Task: estimate the ML-r2SCAN+rVV10 result for a (1 0 3)-oriented Ba$_{8}$Sb$_{4}$H$_{2}$O surface [I4/mmm].
Answer: surface energy per unit area 0.64 J/m2

Q: What does ML-DFT-r2SCAN give for a (30$\bar{3}$1)-oriented AcIr$_{3}$Ge$_{2}$ surface [P6/mmm]?
A: The surface energy per unit area is 1.47 J/m2.

Task: estimate the ML-DFT-r2SCAN result for a (1 0 0)-oriented B$_{6}$AsSb$_{5}$ surface [C2].
Answer: surface energy per unit area 1.10 J/m2

Q: What does ML-DFT-r2SCAN give for a (1 1 1)-oriented Sc$_{2}$CoRh surface [Fm$\bar{3}$m]?
A: The surface energy per unit area is 1.96 J/m2.